Q: What does ML-r2SCAN meta-GGA give for amorphous Ba60Ta40 oxide (remark: a learned potential made the glass)?
A: The DC dielectric constant is 14.0.

Task: estimate the ML-r2SCAN meta-GGA result for Ta–Co–B–H glass (39 at.% Ta, 23 at.% Co, 10 at.% B and 28 at.% H, density 2.820 g/cm³) (remark: a learned potential made the glass).
Answer: DC dielectric constant 16.8